Estimates for ideal, clean interfaces

hcp Er(0001)/tetragonal InGaSb2(100) [zincblende (110)]; ML-estimated r²SCAN+rVV10 (remark: this method failed a lab check: work of separation); work of separation 2.19 J/m^2
Ir(111) on YAlO3(100) (orthorhombic perovskite structure); ML-estimated r²SCAN+rVV10 (remark: this method failed a lab check: a work of adhesion's change between two substrates); work of separation 1.45 J/m^2
ε-Ni3N(10-11)/cubic RhSi(111); ML-estimated r²SCAN+rVV10; work of separation 4.11 J/m^2
Pm-3m Ba3SnO(111) on Pnma NiGe(101); ML-estimated r²SCAN+rVV10; work of separation 2 J/m^2
tetragonal LuVO4(100)/tetragonal Y2Ge2O7(100); ML-estimated r²SCAN+rVV10; work of separation 1.23 J/m^2
monoclinic HfS3(001)/rhombohedral Ga2O3(01-12); ML-estimated r²SCAN+rVV10; work of separation 0.39 J/m^2
cubic Ir(110)/MgCu2-type ScNi2(100); ML-estimated r²SCAN+rVV10; work of separation 5.14 J/m^2
tetragonal Ta3B2(110)/3C-Ag(111); ML-estimated r²SCAN+rVV10; work of separation 2.9 J/m^2
orthorhombic IrGe(101)/tetragonal ZrAl3(101); ML-estimated r²SCAN+rVV10; work of separation 3.38 J/m^2
hexagonal LaGa2(0001)/antifluorite Rh2P(111); ML-estimated r²SCAN+rVV10; work of separation 2.68 J/m^2
tetragonal TaTe4(110)/tetragonal Ta3B2(100); ML-estimated r²SCAN+rVV10; work of separation 2.63 J/m^2
hexagonal WN(10-10)/cubic CeO2(110); ML-estimated r²SCAN+rVV10 (remark: this method failed a lab check: work of separation); work of separation 0.71 J/m^2
F-43m ZnTe(111)B on P63/mmc BN(0001); ML-estimated r²SCAN+rVV10; work of separation 0.26 J/m^2
tetragonal PdHg(110)/hexagonal FeSn(10-10); ML-estimated r²SCAN+rVV10; work of separation 1.93 J/m^2
Sr(111) bonded to Ta2O5(110); ML-estimated r²SCAN+rVV10 (remark: this method failed a lab check: a work of adhesion's change between two substrates); work of separation 1.86 J/m^2
fcc Cu(111)/orthorhombic Sr2Ge(100); ML-estimated r²SCAN+rVV10 (remark: this method failed a lab check: work of separation); work of separation 1.27 J/m^2